Machine-learning estimates, not calculations

ferroelectric orthorhombic hafnium oxide, Sc–P defect pair (Sc_Hf–P_O) by ML-estimated HSE06 -> binding energy Eb for EF = Ev + Eg/2 (positive means attraction) -0.17 eV
gallium nitride, Cl–Mg defect pair (Cl_i–Mg_Ga) by ML-HSE06 -> binding energy Eb for Mg_Ga¹⁻ + Cl_i¹⁺ → (Mg_Ga–Cl_i)⁰ (positive means attraction) 1.13 eV
cadmium telluride, Mn–Fe defect pair (Mn_i–Fe_i) by estimated HSE06 -> binding energy Eb for p-type limit, EF = Ev (positive means attraction) -0.65 eV
sapphire (alumina), Co–Ag defect pair (Co_i–Ag_Al) by surrogate HSE06 -> binding energy Eb for Ag_Al²⁻ + Co_i⁰ → (Ag_Al–Co_i)²⁻ (positive means attraction) 0.65 eV
gallium arsenide, vacancy–Sc defect pair (Va_As–Sc_Ga) by estimated HSE06 -> binding energy Eb for Sc_Ga⁰ + Va_As¹⁻ → (Sc_Ga–Va_As)¹⁻ (positive means attraction) 0.63 eV
α-quartz SiO2 (space group P3221), interstitial Li next to interstitial Li by ML-HSE06 -> binding energy Eb for Li_i¹⁻ + Li_i¹⁺ → (Li_i–Li_i)⁰ (positive means attraction) 2.42 eV
monoclinic ZrO2 (space group P21/c), Ca on Zr's site next to Li on Zr's site by estimated HSE06 -> binding energy Eb for Ca_Zr⁰ + Li_Zr¹⁻ → (Ca_Zr–Li_Zr)¹⁻ (positive means attraction) 1.26 eV
zinc selenide, Ta–Si defect pair (Ta_Zn–Si_Zn) by ML-predicted HSE06 -> binding energy Eb for Si_Zn²⁺ + Ta_Zn⁰ → (Si_Zn–Ta_Zn)²⁺ (positive means attraction) 0.19 eV
alpha-SnO (space group P4/nmm), Cu on Sn's site next to Y on Sn's site by ML-predicted HSE06 -> binding energy Eb for Cu_Sn⁰ + Y_Sn¹⁺ → (Cu_Sn–Y_Sn)¹⁺ (positive means attraction) 0.2 eV
silicon, Au–Au defect pair (Au_Si–Au_Si) by estimated HSE06 -> binding energy Eb for Au_Si¹⁻ + Au_Si⁰ → (Au_Si–Au_Si)¹⁻ (positive means attraction) 1.57 eV
tetragonal strontium titanate, W–N defect pair (W_Ti–N_O) by estimated HSE06 -> binding energy Eb for neutral defects (positive means attraction) 2.03 eV
alpha-quartz germanium dioxide (space group P3121, trigonal), H–Sc defect pair (H_i–Sc_Ge) by surrogate HSE06 -> binding energy Eb for Sc_Ge⁰ + H_i¹⁺ → (Sc_Ge–H_i)¹⁺ (positive means attraction) 0.83 eV
4H-silicon carbide, H–Hf defect pair (H_i–Hf_Si) by estimated HSE06 -> binding energy Eb for p-type limit, EF = Ev (positive means attraction) 0.78 eV
zincblende boron nitride, Re–Ga defect pair (Re_B–Ga_B) by surrogate HSE06 -> binding energy Eb for Ga_B⁰ + Re_B²⁺ → (Ga_B–Re_B)²⁺ (positive means attraction) 0.09 eV
cubic scandium oxide, Mn–Fe defect pair (Mn_i–Fe_Sc) by estimated HSE06 -> binding energy Eb for neutral defects (positive means attraction) 1.93 eV
MgO (space group Fm-3m), Cd on Mg's site next to Y on Mg's site by ML-estimated HSE06 -> binding energy Eb for Cd_Mg¹⁻ + Y_Mg¹⁺ → (Cd_Mg–Y_Mg)⁰ (positive means attraction) 0.63 eV